Surrogate-model predictions for known or invented materials (not simulated directly).

triclinic HfLiKS₃ in No. 2
functional: ML-DFT-HSE06
estimated VBM–CBM gap: 2.77 eV

LiAt in P63/mmc
functional: ML-DFT-HSE06
estimated VBM–CBM gap: 3.77 eV

triclinic PaSc₇Pd₇AcSr₁₆O₄₈ in No. 1
functional: ML-DFT-HSE06
estimated VBM–CBM gap: 0.00 eV

monoclinic ThV₂Br₈ in No. 12
functional: ML-DFT-HSE06
estimated VBM–CBM gap: 3.26 eV

orthorhombic HfK₂S₄ in No. 61
functional: ML-DFT-HSE06
estimated VBM–CBM gap: 2.97 eV

trigonal Hf₅Na₄O₁₂ in No. 164
functional: ML-DFT-HSE06
estimated VBM–CBM gap: 4.61 eV

LiTh3Cu8Bi8AsSe6 in R-3m
functional: ML-DFT-HSE06
estimated VBM–CBM gap: 0.00 eV

orthorhombic Sc₇AgSe₅ in No. 63
functional: ML-DFT-HSE06
estimated VBM–CBM gap: 0.00 eV

tetragonal In₂CdS₄ in No. 82
functional: ML-evGW0
estimated VBM–CBM gap: 3.04 eV

trigonal TiTaCSe₂ in No. 156
functional: ML-DFT-HSE06
estimated VBM–CBM gap: 0.00 eV

orthorhombic Tm₂RaO₄ in No. 49
functional: ML-DD-r2SCANH
remark: 4f levels left out
estimated VBM–CBM gap: 5.68 eV

rhombohedral MoSrF₆ in No. 148
functional: ML-DFT-HSE06
estimated VBM–CBM gap: 2.25 eV